Estimates, from a fitted model

Each compound, then its ML-estimated energy gap [eV]
BaFe4GeAs2S9, 1.05
Fm-3m Mn0.02Pb0.98S, 0.47
(NH4)2PdBr6, 1.95
Rb2In12S19, 2.16
Ag3SeBr0.27Cl0.73, 1.07
K4Ag9(SbO3)4, 2.44
NdSmPbO5, 2.56
KBr0.6Cl0.4, 7.41
SnP2, 0.88
TlBi2S4Cl, 1.28
HgI0.91Cl0.09, 2.30
BiOBr0.14I0.86, 1.70
InSb0.02P0.98, 1.30
BaRu1.7184Rh0.0716Se3, 0.39
K2Pd0.95Cu0.05Cl4, 1.79
KSbAs2S6, 2.08
Li0.94InTl0.06S2, 3.32
Y5Se7, 2.11
CaLa2S3.3Se0.7, 2.64
AgGaIn3.6Al0.4Se8, 1.55
K2PdCl4I2, 1.54
HoSeBr, 3.02
Mg(YTe2)2, 1.72
KFeAs2O7, 2.45
P2_12_12_1 VNi0.4Co1.6HO5, 2.05
Al0.84Y0.16N, 4.69
GaAs0.98P0.02, 1.43
Mg0.09Ba0.91O, 4.18
Pnma SiPt2S4, 1.71
Pnma Zn0.04Fe1.96SiO4, 3.38
Li2GdNO5, 4.50
Dy0.5Nd1.5O7Sn2, 4.47